Estimated by a model fitted to DFT

[estimated r2SCAN+rVV10] CoAl(110) [Pm3̄m]/ZrGe(001) [Pnma] interface: interface separation energy = 2.65 J/m^2
[estimated r2SCAN+rVV10] LaPt₂(110) [Fd3̄m]/MnAs(101̄0) [P6₃/mmc] interface: interface separation energy = 2.14 J/m^2